PrMg8Zn4 in I4/mmm, no. 139, (001)-oriented surface; ML-r2SCAN meta-GGA; specific surface energy 0.99 J/m2
amorphous N6Te94; ML-r2SCAN+rVV10 (remark: a learned potential made the glass); energy of formation 0.12 eV/atom
NbRhAu in I4mm, no. 107; ML-r2SCAN meta-GGA; shear modulus 62 GPa
amorphous Sb33Se67; ML-r2SCAN+D3 (remark: a learned potential made the glass); predicted electronic band gap ignoring tail states 1.08 eV
Mn5Cu2Se11 in I4/mmm, no. 139; ML-HSE06 hybrid DFT; predicted VBM–CBM gap 0.00 eV
Li2Cr2O7 in P21, no. 4, (100)-oriented surface; ML-r2SCAN meta-GGA; specific surface energy 0.20 J/m2
Mn4Si3 in P2/m, no. 10; ML-r2SCAN meta-GGA; bulk modulus 129 GPa
3C-SiC–a-Y2Ra2O5 interface; ML-r2SCAN with hybrid band edges (remark: a learned potential made the glass; this method failed a lab check); conduction-edge offset (insulator relative to the semiconductor) 2.09 eV